Machine-learning estimates, not calculations

Task: estimate the ML-r²SCAN+rVV10 result for hexagonal AgCoO2(0001) covered by hexagonal Os(0001) (remark: this method failed a lab check: work of separation).
Answer: work of separation 2.92 J/m²